A fitted model's guesses (not simulated directly).

With ML-PBEsol+SOC, we obtain for hexagonal SiPtN in No. 190 a resistivity at 300 K of 27.2 μΩ cm.
Calculations on largely disordered Al3Hf on a-Al2O3 with ML-r²SCAN (remark: a learned potential made the glass; this method failed a lab check) yield an effective work function of 3.63 eV.
Calculations on a-Si–Sb–Te (12 at.% Si, 14 at.% Sb and 74 at.% Te) with an ML model of a learned potential yield a density of 5.36 g/cm³.
Calculations on a stack of two ScGeAs2S6 monolayers with ML-r2SCAN+rVV10 (remark: this method failed a lab check) yield a work of separation of 0.264 J/m².
With ML-r2SCAN+rVV10, we obtain for amorphous Sn30In27Ni23Zn20 oxide (remark: a learned potential made the glass) a formation energy of -1.70 eV/atom.
Calculations on the GaAs1−xSbx (x = 0.125)/InxAl1−xP (x = 0.625) heterojunction, (110) orientation, at the in-plane lattice constant of ZnS0.5Te0.5 with ML-HSE06+SOC (remark: this method failed a lab check) yield an electron barrier from the first layer into the second of 0.47 eV.
With ML-r2SCAN+rVV10, we obtain for monoclinic Cs2MgICl3 in No. 11 a hole mass of 2.47 m_e.
With ML-r2SCAN+rVV10, we obtain for F-43m ScNiSb(110) on Cmcm BaPdS2(010) (remark: this method failed a lab check) a work of separation of 1.24 J/m².
Calculations on cubic TiRu(110) grown on cubic CoSi2(111) with ML-r2SCAN+rVV10 (remark: this method failed a lab check) yield a work of separation of 4.23 J/m².
Calculations on amorphous aluminum tellurium boron oxide (Te/(Al+Te+B) = 0.1, B/(Al+Te+B) = 0.05) with ML-r2SCAN with HSE06's shift (remark: a learned potential made the glass; this method failed a lab check) yield a predicted Tauc gap of 4.68 eV.
Calculations on C4H10N2O2 in Pnma with ML-r2SCAN+rVV10 yield an electron effective mass of 2.33 m_e.
Calculations on the InAs1−xPx (x = 0.375)/Al0.5625Ga0.4375As0.4375Sb0.5625 heterojunction, (001) orientation, at the in-plane lattice constant of Si0.3125Ge0.6875 with ML-HSE06+SOC (remark: this method failed a lab check) yield a hole barrier from the first layer into the second of -0.34 eV.
Calculations on K4CdAsP in P21/m with ML-r²SCAN yield a mean lattice thermal conductivity with one isotope of each element at 300 K by the Boltzmann equation in r2SCAN of 0.70 W/(m K).
Calculations on a-SiO2/(Li,Tb)O_x/a-HfO2 (Li:Tb = 75:25 in the interlayer) with ML-r²SCAN (remark: a learned potential made the glass; this method failed a lab check; the HfO2 is largely crystalline) yield a threshold shift of -0.766 V.
Calculations on monoclinic Al5Ga10Bi15Sb24As6 in No. 3 with ML-r2SCANh (remark: without LO-TO splitting) yield a highest zone-center phonon of 329 cm-1.
With ML-r2SCAN with hybrid band edges, we obtain for amorphous Ge0.7Ca0.3O1.7 on GaN (remark: a learned potential made the glass; this method failed a lab check) an electron barrier of 1.19 eV.